Ru2B3 on 4H-SiC(0001) by ML-r2SCAN with HSE06 band edges (remark: this method failed a lab check) => n-type SBH 1.36 eV
ZnO (101̄0) with a Ta₂Ni overlayer by ML-r2SCAN with HSE06 band edges (remark: this method failed a lab check) => n-type SBH -0.25 eV
InAlAs₂ (001) with a V₄As₃ overlayer by ML-r2SCAN with HSE06 band edges (remark: this method failed a lab check) => n-type SBH 0.69 eV
3C-SiC (110) with a Sc₅Si₃ overlayer by ML-r2SCAN with HSE06 band edges (remark: this method failed a lab check) => n-type SBH 0.41 eV
LaS on SiGe(001) by ML-r2SCAN with HSE06 band edges (remark: this method failed a lab check) => n-type SBH 0.76 eV
TiRh3 on Si(001) by ML-r2SCAN with HSE06 band edges (remark: this method failed a lab check) => n-type SBH 0.59 eV
Ge (110) with a Zr₅Si₃ overlayer by ML-r2SCAN with HSE06 band edges (remark: this method failed a lab check) => n-type SBH 0.52 eV
Ge (001) with a TiAl overlayer by ML-r2SCAN with HSE06 band edges (remark: this method failed a lab check) => n-type SBH 0.43 eV
4H-SiC (0001) with a RhSi overlayer by ML-r2SCAN with HSE06 band edges (remark: this method failed a lab check) => n-type SBH 1.62 eV
AlN (0001̄) with a MoRh₃ overlayer by ML-r2SCAN with HSE06 band edges (remark: this method failed a lab check) => n-type SBH 2.64 eV
LaIr5 on CdSe(10-10) by ML-r2SCAN with HSE06 band edges (remark: this method failed a lab check) => n-type SBH -0.31 eV
ZnS (001) with a HfN overlayer by ML-r2SCAN with HSE06 band edges (remark: this method failed a lab check) => n-type SBH 1.06 eV
diamond (001) with a LaC₂ overlayer by ML-r2SCAN with HSE06 band edges (remark: this method failed a lab check) => n-type SBH 4.30 eV
MgAg on SiGe(001) by ML-r2SCAN with HSE06 band edges (remark: this method failed a lab check) => n-type SBH 0.59 eV
ScGe on O-terminated diamond(001) by ML-r2SCAN with HSE06 band edges (remark: this method failed a lab check) => n-type SBH 3.42 eV
InAlAs₂ (001) with a ZrOs overlayer by ML-r2SCAN with HSE06 band edges (remark: this method failed a lab check) => n-type SBH 0.45 eV
GaN (0001̄) with a MoPt₂Si₃ overlayer by ML-r2SCAN with HSE06 band edges (remark: this method failed a lab check) => n-type SBH 0.65 eV
GaAs (110) with a LaC₂ overlayer by ML-r2SCAN with HSE06 band edges (remark: this method failed a lab check) => n-type SBH 0.48 eV
ZnO (101̄0) with a TaNi₂Ga overlayer by ML-r2SCAN with HSE06 band edges (remark: this method failed a lab check) => n-type SBH -0.16 eV
ErAu2 on SiGe(001) by ML-r2SCAN with HSE06 band edges (remark: this method failed a lab check; 4f levels left out) => n-type SBH 0.41 eV
c-BN (110) with a LaPt₂ overlayer by ML-r2SCAN with HSE06 band edges (remark: this method failed a lab check) => n-type SBH 2.18 eV
Ni2In on AlGaSb2(110) by ML-r2SCAN with HSE06 band edges (remark: this method failed a lab check) => n-type SBH 0.45 eV
InAlAs₂ (001) with a Ni₂P overlayer by ML-r2SCAN with HSE06 band edges (remark: this method failed a lab check) => n-type SBH 0.66 eV
GaAs (110) with a ZrGa₂ overlayer by ML-r2SCAN with HSE06 band edges (remark: this method failed a lab check) => n-type SBH 0.48 eV
OsB2 on 6H-SiC(000-1) by ML-r2SCAN with HSE06 band edges (remark: this method failed a lab check) => n-type SBH 1.02 eV
α-Ga₂O₃ (0001) with a PtTe₂ overlayer by ML-r2SCAN with HSE06 band edges (remark: this method failed a lab check) => n-type SBH 2.25 eV
Pd on AlGaN2(000-1) by ML-r2SCAN with HSE06 band edges (remark: this method failed a lab check) => n-type SBH 2.43 eV
GaP (001) with a Ti₃Pt overlayer by ML-r2SCAN with HSE06 band edges (remark: this method failed a lab check) => n-type SBH 1.04 eV
c-BN (001) with a Zr₅Ge₃ overlayer by ML-r2SCAN with HSE06 band edges (remark: this method failed a lab check) => n-type SBH 3.18 eV
VNi3 on Si(111), with segregated N by ML-r2SCAN with HSE06 band edges (remark: this method failed a lab check) => n-type SBH 0.61 eV
Cd₂SeTe (001) with a Nb₃Sn overlayer by ML-r2SCAN with HSE06 band edges (remark: this method failed a lab check) => n-type SBH 0.13 eV
4H-SiC (0001) with a ScCo overlayer by ML-r2SCAN with HSE06 band edges (remark: this method failed a lab check) => n-type SBH 1.26 eV